Calculated results with some random noise added

MgO (Fm-3m), Cr migration by the interstitial mechanism, rock-salt, charge +3, unpaired electrons: 3; approximate r²SCAN (remark: 1 of the search's elastic bands or relaxations gave no result, which could hide a lower path; In r2SCAN a form with the displaced host atom further from the guest, or the host further rearranged, lies up to 0.8 eV below the lowest compact form); 3D migration barrier 1.59 eV
Al2O3 (R-3c), N migration by the vacancy mechanism, corundum, on O's site, paired with a vacancy of O, charge +1; approximate HSE; 3D migration barrier 2.77 eV
HfO2 (P21/c), Ti migration by the interstitial mechanism, monoclinic, charge +4; approximate r²SCAN; energy barrier for migration along [1 0 1] 2.61 eV